Output of a DFT surrogate:

ML-r2SCAN run on YCdAsSe (Cmcm) finished: shear modulus of elasticity = 31.4 GPa
ML-r2SCAN run on Fe3Si on Si(001), with segregated P finished: interfacial energy γ = 1.98 J m-2